Rough figures, taken from calculations and perturbed at random.

Using approximate r²SCAN, we find that the unrelaxed work of separation for HfSiO₄ with a crystalline MgNb overlayer, interfacial oxygen 7 nm⁻² (remark: a learned potential made the glass) is about 1.77 J/m².
Approximate r²SCAN predicts the unrelaxed work of separation for SiO₂ with a Co₃Ru overlayer (remark: a learned potential made the glass) to be about 0.9 J/m².
Based on approximate r2SCAN+rVV10, the unrelaxed work of separation for monolayer SnSe2 on Cd(10-10) is estimated at 0.62 J/m².
Method: approximate r²SCAN; property: unrelaxed work of separation; structure: HfSiO₄ with a crystalline Nb₃W overlayer, interfacial oxygen 7 nm⁻² (remark: a learned potential made the glass); value: about 2.2 J/m².
According to approximate r²SCAN, the unrelaxed work of separation for crystalline Ru3Sc on amorphous Al2O3 with 7 O/nm² between them (remark: a learned potential made the glass) equals about 3.0 J/m².
For the Td-MoTe₂–monolayer ZrNCl interface, the unrelaxed work of separation expected from approximate r2SCAN+rVV10 is about 0.1 J/m².
[approximate r²SCAN] The unrelaxed work of separation for largely disordered CdPt on amorphous Al2O3 with 7 O/nm² between them (remark: a learned potential made the glass) is 3.54 J/m².
Evaluating the unrelaxed work of separation for Al₂O₃ with a Ga₃Pt overlayer (remark: a learned potential made the glass) with approximate r²SCAN gives about 0.7 J/m².
We consider the Zr(0001)–monolayer InSe interface (remark: the sheet didn't stay whole), for which the approximate r2SCAN+rVV10 unrelaxed work of separation is about 5.10 J/m².
The approximate r2SCAN+rVV10 number for the unrelaxed work of separation of monolayer α-In2Se3 (tetrahedral In down) on Sb(0001) is 0.32 J/m².
For HfO₂ with a largely disordered Mg₃Nb overlayer, interfacial oxygen 4.5 nm⁻² (remark: a learned potential made the glass), approximate r²SCAN gives the unrelaxed work of separation as 3.8 J/m².
Q: What is the approximate r2SCAN+rVV10 unrelaxed work of separation for the Ni(111)–monolayer BiOCl interface? A: 0.83 J/m².
Q: What is the approximate r²SCAN unrelaxed work of separation for ZrO₂ with a largely disordered HfRu overlayer (remark: a learned potential made the glass)? A: 4.7 J/m².
Density functional theory with approximate r2SCAN+rVV10 puts the unrelaxed work of separation for the CoSi₂(110)–monolayer WSSe (S side down) interface at 0.82 J/m².
The approximate r²SCAN value of the unrelaxed work of separation for SiO₂ with a Zr₃Be overlayer (remark: a learned potential made the glass) is 2.76 J/m².
